# Neural-network predictions for possibly hypothetical materials

[ML-r2SCAN+rVV10 with HSE06 band edges] Pa-3 CoS2(100) on P63/m Si3N4(10-10) (remark: this method failed a lab check): electron Schottky barrier = 4.18 eV
[ML-r²SCAN] Y₂ZrO₅ (C2/c), neutral Y vacancy (VY), under yttrium-rich conditions: E_form = 13.37 eV
[ML-r2SCAN+rVV10] MnF₂(100) covered by Ti₄O₅(100) (remark: this method failed a lab check): work of separation = 1.64 J m⁻²
[ML-HSE] BaGa₂B₄Se₁₀ (C2), Se vacancy (VSe) (remark: further charges may be stable): E(+/0) - E_VBM = 1.25 eV
[ML-r2SCAN+rVV10 on a learned potential's paths] ordered In₀.₅Al₀.₅Sb (P-4m2), V_Al migration, ion charge: 3, path: the easiest: migration barrier Em = 1.80 eV
[ML-r2SCAN+rVV10 with HSE06 band edges] Ti(0001) on WO3(001) (monoclinic tungsten trioxide structure): electron Schottky barrier = 0.05 eV
[ML-r2SCAN with HSE06 band edges] FeP₂ (Pnnm), P vacancy (VP) (remark: further charges may be stable): E(0/−) - E_VBM = 1.08 eV
[ML-GGA-PBEsol] hexagonal Ti₅Si₃, (10-11) facet: workfunction = 3.64 eV
[ML-r²SCAN] RbHSO₄ (P2₁/c): estimated E_gap = 6.28 eV
[ML-r2SCAN+rVV10] CsAl₂SiAs (Pnma), (001) facet: VBM depth below vacuum = 1.63 eV
[ML-r²SCAN] amorphous Si62Mg33Y5 oxynitride with 53% N (remark: a learned potential made the glass): static k value = 9.4
[ML-r²SCAN] amorphous Zr45N52Ni3 (remark: a learned potential made the glass): formation energy = -1.62 eV/atom
[ML-r2SCAN+rVV10] I4/mmm SrGa4(112) on Fm-3m TbTe(100) (remark: this method failed a lab check): work of separation = 1.05 J m⁻²
[ML-r2SCAN+rVV10] RuSrMn (Cmce), neutral Sr vacancy (VSr), under strontium-rich conditions: E_form = 2.26 eV
[ML-GGA-PBEsol] Sc₅SeTe₅ (P4/mnc): bulk resistivity at room temperature = 53 uOhm cm
[ML-HSE] Zn₂AlO₂N (Cmc2₁), Si on the Al site (SiAl) (remark: further charges may be stable): E(+/0) - E_VBM = 3.30 eV
[ML-r2SCAN+rVV10] KAuO₂(011) covered by BiOCl(001) (remark: this method failed a lab check): work of separation = 0.30 J m⁻²
[ML-r2SCAN+rVV10] a-Ta–Zr–Hf–O (14 at.% Ta, 9.6 at.% Zr, 7.4 at.% Hf and 69 at.% O) (remark: a learned potential made the glass): E-modulus = 118 GPa
[ML-HSE] ordered Hf₀.₅Ti₀.₅O₂ (P-1), N on the O site (NO) (remark: further charges may be stable): E(0/−) - E_VBM = 2.07 eV
[ML-r2SCAN+rVV10] Hf3Mg4Si4 (Immm), (411) surface: γ_surf = 1.23 J m⁻²
[ML-r²SCAN] Al4Si3O12 (I4122): me* = 0.47 m0
[ML-r2SCAN+rVV10] NaCuUSe₃ (Cmcm), (132) facet: γ_surf = 0.59 J m⁻²
[ML-r2SCAN+rVV10] TiSiC2 (R-3m): shear modulus G = 184 GPa
[ML-r2SCAN with HSE06 band edges] MgGa₂/O-terminated diamond(110) contact (remark: this method failed a lab check): electron Schottky barrier = 3.80 eV